Surrogate-model predictions

Within ML-r2SCAN+rVV10, R-3 MgTiO3(01-12) on Cm ScAl3N4(010) [wurtzite (11-20)] is found to have a work of separation of 2.84 J/m². the Pt2Ge3(100) (Pnma)/SrF2(111) (Fm-3m) interface was studied in ML-r2SCAN+rVV10 (remark: this method failed a lab check: work of separation), where its work of separation equals 0.44 J/m². Within ML-r2SCAN+rVV10, the Pd(100) (Fm-3m)/TlCl(100) (Pm-3m) interface (remark: this method failed a lab check: work of separation) is found to have a work of separation of 0.94 J/m². Within ML-r2SCAN+rVV10, P63/mmc Hf(0001) on Fm-3m SnF3(111) (remark: this method failed a lab check: work of separation) is found to have a work of separation of 2.38 J/m². the PrPt2(110) (Fd-3m)/MoS2(0001) (P6_3/mmc) interface was studied in ML-r2SCAN+rVV10 (remark: this method failed a lab check: work of separation), where its work of separation equals 1.06 J/m². Within ML-r2SCAN+rVV10, the SrPd5(11-21) (P6/mmm)/Ni3C(01-12) (R-3c) interface is found to have a work of separation of 3.54 J/m². Within ML-r2SCAN+rVV10, F-43m BeTe(110) on Fddd BaAu2P4(001) is found to have a work of separation of 0.55 J/m². the Cu3Al(021) (Pmmn)/ThSe(100) (Fm-3m) interface was studied in ML-r2SCAN+rVV10, where its work of separation equals 2.03 J/m². Within ML-r2SCAN+rVV10, the Ba3SnO(100) (Pm-3m)/PdCoO2(0001) (R-3m) interface is found to have a work of separation of 3.88 J/m². the TaP(101) (I4_1md)/SiTe2(0001) (P-3m1) interface was studied in ML-r2SCAN+rVV10, where its work of separation equals 1.3 J/m². the Ti3Ge(110) (I-4)/MgTe2(110) (Pa-3) interface was studied in ML-r2SCAN+rVV10 (remark: this method failed a lab check: work of separation), where its work of separation equals 2.11 J/m². Within ML-r2SCAN+rVV10, the Ta6S(100) (C2/c)/Ge(111) (Fd-3m) interface (remark: this method failed a lab check: work of separation) is found to have a work of separation of 2.67 J/m². the Sr(0001) (P6_3/mmc)/Nb3Pt(111) (Pm-3n) interface was studied in ML-r2SCAN+rVV10, where its work of separation equals 2.36 J/m². P42/n Hf3Ge(110) on Pbca HfO2(010) was studied in ML-r2SCAN+rVV10 (remark: this method failed a lab check: work of separation), where its work of separation equals 3.36 J/m². Within ML-r2SCAN+rVV10, the Ta2N(0001) (P-31m)/YIr2(111) (Fd-3m) interface is found to have a work of separation of 4.69 J/m². the YGa2(10-11) (P6/mmm)/Ag2SO4(011) (Fddd) interface was studied in ML-r2SCAN+rVV10 (remark: this method failed a lab check: work of separation), where its work of separation equals 1.81 J/m². Pm-3m LaZn(110) on Cmcm CaAg(010) was studied in ML-r2SCAN+rVV10, where its work of separation equals 1.27 J/m². the ZrRu(100) (Pm-3m)/TiIr3(100) (Pm-3m) interface was studied in ML-r2SCAN+rVV10, where its work of separation equals 5.36 J/m². the TaB(010) (Cmcm)/NbRh3(110) (Pm-3m) interface was studied in ML-r2SCAN+rVV10, where its work of separation equals 5.78 J/m². the W(100) (Im-3m)/CaBr2(100) (Pnnm) interface was studied in ML-r2SCAN+rVV10 (remark: this method failed a lab check: work of separation), where its work of separation equals 0.83 J/m². Within ML-r2SCAN+rVV10, Fm-3m GdSb(100) on P63/m LaBr3(11-20) (remark: this method failed a lab check: work of separation) is found to have a work of separation of 0.54 J/m². Within ML-r2SCAN+rVV10, the Co2FeAl(111) (Fm-3m)/BaZnOS(011) (Cmcm) interface (remark: this method failed a lab check: work of separation) is found to have a work of separation of 1.55 J/m². Within ML-r2SCAN+rVV10, P63/mmc Be(0001) on C2/m Al2O3(100) (remark: this method failed a lab check: work of separation) is found to have a work of separation of 0.38 J/m². Within ML-r2SCAN+rVV10, Fm-3m TiN(100) on P4/nmm InBi(001) is found to have a work of separation of 0.69 J/m².